These calculated values have been blurred a little, so none is exact

approximate r2SCAN predicts that Au_int^-1 in diamond has a migration enthalpy (in all three dimensions) of 7.17 eV.
approximate r2SCAN predicts that the interstitial Ar atom carrying total charge 0 in WSe2 [P63/mmc] (bulk 2H) (remark: r2SCAN's barrier changed by -0.32 eV from the smaller supercell to the larger, so it may not be converged in the cell's size) has a migration barrier (within the (0 0 1) plane) of 1.21 eV.
approximate r2SCAN predicts that F on O moving with a neighbouring V_O carrying total charge +1 in SnO2 [P42/mnm] (rutile) (remark: The lowest form has the vacancy as far from the guest as the definition allows, so they may repel, and be kept together only by the definition; In r2SCAN, at the highest saddle, a mostly filled level lies 0.13 eV above the host's conduction edge, so with that method's gap the defect may not hold this charge there) has a migration enthalpy (in all three dimensions) of 2.59 eV.
approximate HSE06 predicts that Br(i) in the +1 charge state in BAs (zinc-blende) has a migration energy (in all three dimensions) of 1.38 eV.
approximate r2SCAN predicts that Co migration by the vacancy mechanism in W [Im-3m] (bcc, on W's site, paired with a vacancy of W) has a migration barrier (in all three dimensions) of 1.99 eV.
approximate HSE06 gives Fe migration by the interstitial mechanism in MoS2 [P63/mmc] (bulk 2H, charge +1, unpaired electrons: 3) a migration energy (within the (0 0 1) plane) of 0.89 eV.
approximate HSE06 gives the +1 state of the Cl_S-V_S pair in ZnS (zinc-blende) a hopping barrier for long-range diffusion (in all three dimensions) of 2.47 eV.
approximate r2SCAN predicts that interstitial Mo [+2] in cuprite Cu2O (remark: The search reached its limit of time before it had tried every likely hop, so a lower path is likelier than usual) has a hopping barrier for long-range diffusion (in all three dimensions) of 1.23 eV.
approximate HSE06 gives N_O–V_O pair in charge state +1 in monoclinic ZrO2 an energy barrier for diffusion (excluding formation) (within the (1 0 0) plane) of 2.44 eV.
approximate r2SCAN gives interstitial F atoms carrying total charge -1 in anatase TiO2 a migration energy (in all three dimensions) of 0.12 eV.
approximate r2SCAN predicts that Ru_i(+2) in wurtzite AlN has a migration barrier (within the (0 0 1) plane) of 3.83 eV.
approximate DFT (r2SCAN) predicts that interstitial vanadium diffusion in Ge (charge state +2, unpaired electrons: 3) has a migration barrier (in all three dimensions) of 1.41 eV.
approximate HSE06 predicts that migration of interstitial germanium in SnO [P4/nmm] (tetragonal, charge +2) has a migration enthalpy (within the (0 0 1) plane) of 0.4 eV.
approximate r2SCAN gives Br in interstitial configuration with charge -1 in GaP (zinc-blende) (remark: The lowest form's or the saddle's largest moves, in the smaller cell and then in HSE06, add up to over 0.8 Å, so HSE06's value is less sure) a long-range migration barrier (in all three dimensions) of 0.99 eV.